{"formula": "amorphous (WO3)0.775(SnO2)0.178(Ga2O3)0.047", "xc": "ML-r2SCAN+rVV10", "remark": "a learned potential made the glass", "mass per unit volume [g/cc]": 5.5}
{"formula": "amorphous (GeO2)0.89(MgO)0.11", "xc": "ML-r2SCAN+rVV10", "remark": "a learned potential made the glass", "mass per unit volume [g/cc]": 3.8}
{"formula": "amorphous Nb87Ca7Ga6 oxide", "xc": "ML-r2SCAN+rVV10", "remark": "a learned potential made the glass", "mass per unit volume [g/cc]": 4.2}
{"formula": "amorphous (TiO2)0.601(Nb2O5)0.245(La2O3)0.154", "xc": "ML-r2SCAN+rVV10", "remark": "a learned potential made the glass", "mass per unit volume [g/cc]": 4.8}